InGaP2(110)/AuPb3 interface by ML-DFT-r2SCAN → γ_int 0.56 J/m²